Approximate values: calculated results with some random noise added.

For a defect pair of C incorporated on the Al sublattice and Hf incorporated on the Al sublattice in α-Al2O3 (R-3c) (remark: C_Al–Hf_Al(-3) has rearranged away from the named sites; the host may rearrange around C_Al–Hf_Al(-3); C_Al–Hf_Al(-4) can rearrange into a lower defect; C_Al–Hf_Al(-4) has rearranged away from the named sites; the host may rearrange around C_Al–Hf_Al(-4); C_Al–Hf_Al(-4) may not be converged), the ε(-3/-4) − Ev at the approximate HSE level of theory is about 6.34 eV.
The approximate dielectric-dependent hybrid+SOC ΔEv (β-Ga2O3 relative to β-Al1.25Ga0.75O3) for the junction between β-Ga2O3 and β-Al1.25Ga0.75O3 grown on β-Al0.25Ga1.75O3(010) (remark: this method failed a lab check: barrier for holes) is about 0.1 eV.
In the case of RuAl(110) on KCl(110) (remark: this method failed a lab check: a work of adhesion's change between two substrates), the work of interfacial separation per unit area from approximate r²SCAN+rVV10 is 0.30 J m⁻².
Property: E_bind (> 0 is attractive) for EF at the VBM; system: a defect pair of a substitutional Ge dopant and interstitial Fe in diamond cubic Si; approximate HSE value: -0.3 eV.
Approximate HSE energy to transfer the dopant from the InP interior to the interface for Zn in place of Ga or In at the interface of In0.5Ga0.5As on InP(001) (1.43×10¹⁴ per cm²): -0.3 eV.
Note on the Si0.5Ge0.5/amorphous Ti0.33(Si,Ge)0.67 interface (sample 4) with Sb in place of Si at site 1 of layer 5 (neighboring atoms: 1 Ge and 3 Si): bulk-to-site segregation energy with approximate r²SCAN (VASP, relaxed) is -0.27 eV.
According to approximate r²SCAN, the energy of segregation per defect for a (10-11) ruthenium grain boundary with carbon atoms occupying interstices 2 and 3 equals about -0.79 eV.
The short answer is that the approximate r²SCAN+rVV10 with HSE06 band edges ΔEc (PtTeS relative to MoTe2) for monolayer PtTeS stacked on monolayer MoTe2 (remark: unreliable, as it has next to no gap) is -1.56 eV.
In the approximate r²SCAN+rVV10 description of Fm-3m MgO(100) deposited on Fm-3m CoO(100), the interface separation energy is about 1.99 J m⁻².
We consider N in place of Sb at the interface of InAs on GaSb(001) (1.33×10¹⁴ per cm²), for which the approximate r²SCAN energy at the Sb site in bulk GaSb relative to the main interface site is about 0.31 eV.
Note on Ge on Si's site next to O on C's site in 4H-SiC (P63mc): ε(+2/+1) − Ev with approximate HSE is 1.6 eV.
The approximate r²SCAN number for the segregation energy from bulk Si of the chlorine interstitial defect at the interface formed by Si0.5Ge0.5 on the (001) face of silicon (0.84×10¹⁴ cm⁻²) (remark: the alloy is an ordered stand-in) is about -0.08 eV.
The table lists the approximate PBE0 E_bind (> 0 is attractive) for (Lu_{Hf}–Zr_{Hf})^0 formed from Lu_{Hf}^0 + Zr_{Hf}^0 for Lu on Hf's site next to Zr on Hf's site in monoclinic HfO2 (P21/c) as 0.2 eV.
The unrelaxed work of separation W_sep obtained with approximate r²SCAN+rVV10 for Re(0001)/1L-arsenene is about 2.15 J m⁻².
This section concerns the In0.5Ga0.5As/InP(001) heterojunction with an interfacial F interstitial (0.72×10¹⁴ cm⁻²), whose energy to transfer the dopant from the In0.5Ga0.5As interior to the interface in approximate r²SCAN is about -0.3 eV.
Modelling P for Si in plane 1 (site 1, with 2 Ge and 2 Si as neighbours) at a contact of amorphous Ti0.33(Si,Ge)0.67 on Si0.5Ge0.5, sample 2 with approximate HSE06 (VASP, unrelaxed, k points: 2, spin: True), one finds that the ΔΦBn is -0.30 eV.
Turning to Pm-3n W(100) deposited on Fm-3m TbTe(100), the approximate r²SCAN+rVV10 interface separation energy amounts to 2.03 J m⁻².
